Machine-learning estimates, not calculations

antiferrodistortive SrTiO3, boron–tungsten complex (B_Sr–W_Sr)
functional: ML-DFT-HSE06
binding energy (positive if they attract) (B_Sr(+1) + W_Sr(+4) → B_Sr–W_Sr(+5)): 0.51 eV

Y3Al5O12 (Ia-3d), bromine–vacancy pair moving on the oxygen sublattice, garnet, q=+1
functional: surrogate DFT-r2SCAN
migration barrier: 3.26 eV

cubic diamond (C), chromium–hydrogen complex (Cr_i–H_i)
functional: ML-predicted DFT-HSE06
remark: shallow levels aren't counted
transition level above valence band (+1/0): 3.45 eV

AlAs (F-43m), La migration by the vacancy mechanism, zinc-blende, on Al's site, paired with a vacancy of Al, charge -3
functional: ML-DFT-HSE06
migration barrier: 2.35 eV

beta-Si3N4, carbon–selenium complex (C_Si–Se_N)
functional: estimated DFT-HSE06
binding energy (positive if they attract) (C_Si(-1) + Se_N(+1) → C_Si–Se_N(0)): 2.64 eV

wurtzite AlN (P63mc), Ag on Al's site next to Sn on Al's site
functional: surrogate DFT-HSE06
binding energy (positive if they attract) (Ag_Al(0) + Sn_Al(+1) → Ag_Al–Sn_Al(+1)): 0.18 eV

HfZrO4 (Pc), Cd on Zr's site next to Sr on Hf's site, an ordered alloy
functional: estimated DFT-HSE06
binding energy (positive if they attract) (Fermi level at the host's own trapped hole's level): 0.51 eV

zinc-blende GaP (F-43m), F on P's site next to K on Ga's site
functional: surrogate DFT-HSE06
binding energy (positive if they attract) (F_P(+2) + K_Ga(-1) → F_P–K_Ga(+1)): 2.56 eV

HfO2 (P21/c), Y migration by the vacancy mechanism, monoclinic, on Hf's site, paired with a vacancy of Hf, charge -5
functional: surrogate DFT-r2SCAN
migration barrier: 2.66 eV

zircon-type ZrSiO4, indium–molybdenum complex (In_Zr–Mo_Si)
functional: ML-predicted DFT-HSE06
binding energy (positive if they attract) (In_Zr(-1) + Mo_Si(+1) → In_Zr–Mo_Si(0)): 0.5 eV

HfSiO4 (I41/amd), I migration by the interstitial mechanism, zircon-type, charge +1
functional: ML-predicted DFT-r2SCAN
migration barrier: 0.33 eV

CdTe (F-43m), migration of the niobium interstitial, zinc-blende, q=0
functional: surrogate DFT-r2SCAN
migration barrier: 0.99 eV

α-Al2O3 (R-3c), Zr on Al's site next to interstitial Cu
functional: ML-DFT-HSE06
binding energy (positive if they attract) (Zr_Al(-1) + Cu_i(-1) → Zr_Al–Cu_i(-2)): 1.29 eV

cubic Y2O3 (Ia-3), aluminum–manganese complex (Al_Y–Mn_i)
functional: ML-DFT-HSE06
remark: shallow levels aren't counted
transition level above valence band (+1/0): 3.83 eV

InGaZnO4 (P2/m), boron–hafnium complex (B_Ga–Hf_In), alloy with ordered site occupancy
functional: ML-DFT-HSE06
binding energy (positive if they attract) (Fermi level at the valence band's top): -0.14 eV

α-quartz SiO2, carbon–fluorine complex (C_i–F_i)
functional: ML-DFT-HSE06
binding energy (positive if they attract) (Fermi level at mid-gap): 2.01 eV

CuAu-type In0.5Ga0.5As, calcium–vacancy complex (Ca_In–V_In), alloy with ordered site occupancy
functional: ML-predicted DFT-HSE06
binding energy (positive if they attract) (between neutral defects): 0.77 eV

4H-SiC (P63mc), Al on C's site next to Sn on C's site
functional: estimated DFT-HSE06
remark: shallow levels aren't counted
transition level below conduction band (+1/0): 1.78 eV

ZrO2 (P21/c), migration of the germanium interstitial, monoclinic, q=-2
functional: ML-DFT-HSE06
migration barrier: 1.87 eV

wurtzite GaN (P63mc), interstitial Li next to interstitial Na
functional: estimated DFT-HSE06
binding energy (positive if they attract) (Li_i(+1) + Na_i(+1) → Li_i–Na_i(+2)): -0.29 eV

WS2 (P63/mmc), vanadium migration by the interstitial mechanism, bulk 2H, charge +1
functional: ML-DFT-r2SCAN
migration barrier: 1.18 eV

zinc-blende GaAs, aluminum–sodium complex (Al_Ga–Na_Ga)
functional: estimated DFT-HSE06
binding energy (positive if they attract) (between neutral defects): 0.09 eV

zinc-blende Si0.5Ge0.5 (F-43m), fluorine–sulfur complex (F_Ge–S_Si), alloy with ordered site occupancy
functional: estimated DFT-HSE06
binding energy (positive if they attract) (F_Ge(-1) + S_Si(0) → F_Ge–S_Si(-1)): 2.24 eV

rutile SnO2 (P42/mnm), Ta on Sn's site next to interstitial Ni
functional: ML-estimated DFT-HSE06
remark: shallow levels aren't counted
transition level above valence band (+3/+2): 1.58 eV